Surrogate-model predictions

ML-predicted HSE06 hybrid DFT run on baddeleyite-type hafnium dioxide, nearest-neighbor F_O–Nb_Hf pair (remark: shallow levels aren't counted) finished: charge-state transition level (2-/0) referenced to the VBM = 5.67 eV